{"compound": "amorphous AlSiOxNy (Al:Si = 61:39, O:N = 80:20)", "method": "an ML model of a learned potential", "mass density ρ_m [g/cm³]": 2.78}
{"compound": "orthorhombic IrCr intermetallic", "space_group": "Pmma, no. 51", "system": "V(Cr)^{×}, chromium-rich environment", "method": "ML-r2SCAN", "formation energy E_f [eV]": 2.50}
{"compound": "BeSi6PH11O13", "space_group": "P-1", "method": "ML-r2SCAN", "electronic dielectric constant": 2.28}
{"compound": "tetragonal Sn6Cr3Mn2Cs7Cl32", "space_group": "P-4, no. 81", "method": "ML-r2SCAN+U+rVV10", "predicted band gap E_g [eV]": 1.26}